# Predictions of a model fitted to DFT for materials that may not exist (not simulated directly)

Ga2(SeO4)3 (gallium selenate) (R-3); ML-HSE06 hybrid DFT; predicted electronic band gap 4.94 eV